Calculated results with some random noise added

Compound  Symmetry  Case  Theory  Remark  Result
4H-SiC  P63mc  Ge_Si-Ge_Si complex  approximate HSE06  -  E_B (neutral) -0.26 eV
α-Al2O3  -  nearest-neighbour pair of a vacancy on the Al sublattice and La occupying one Al site  approximate HSE06  La_Al–v_Al(0) can rearrange into a lower defect; the host may rearrange around La_Al–v_Al(0); La_Al–v_Al can rearrange into a lower defect; v_Al can rearrange into a lower defect  binding energy, neutral complex from neutral partners 2.17 eV